Surrogate-model predictions

hexagonal La2O3, interstitial N paired with Be substituting for La at nearest-neighbour distance by ML-predicted HSE06 → binding energy (positive if they attract) (between neutral defects) 2.47 eV
2H-WSe2 (P63/mmc), 1NN complex of interstitial K with the Hf_W substitutional defect by ML-estimated HSE06 → binding energy (attraction positive) for Hf_W(-2) + K_i(+1) → Hf_W–K_i(-1) 0.83 eV